# Learned estimates of DFT results

[ML-r²SCAN] ZrGa2/Si(001) contact, with segregated Mo: interface energy = 0.9 J/m²
[ML-r²SCAN] ZrRh3/Ge(110) contact: interface energy = 0.0 J/m²
[ML-r²SCAN] RhGa on diamond(001): interface energy = 4.2 J/m²
[ML-r²SCAN] Zr2Ag/Si(111) contact, with segregated Er: interface energy = -1.0 J/m²